| Crystal | Space group | Method | ħω_p [eV] |
|---|---|---|---|
| Mg₂Ag₇In₂ | C2/m | ML-r²SCAN | 6.40 |
| CePdSb | P63/mmc | ML-r²SCAN | 0.75 |
| SrNi₁₂B₆ | R3̄m | ML-r²SCAN | 3.02 |
| HfZr₂Al₉ | P4/mmm | ML-r²SCAN | 5.77 |
| La₃Mn₃Zn₄In₁₃ | P2/m | ML-r²SCAN | 2.77 |
| ZrZnMg | Cmcm | ML-r²SCAN | 3.45 |
| LaCo | P6₃/mmc | ML-r²SCAN | 2.26 |
| Zr₅Co | P4/mmm | ML-r²SCAN | 3.79 |
| TaVO₄ | P6̄m2 | ML-r²SCAN+rVV10 | 0.47 |
| LiZr₈Ni₁₂N₂O₁₅ | R3̄m | ML-r²SCAN | 1.67 |
| Co₂ZnC | R3̄m | ML-r²SCAN | 2.65 |
| Ru2ZnAl | Amm2 | ML-r²SCAN | 5.02 |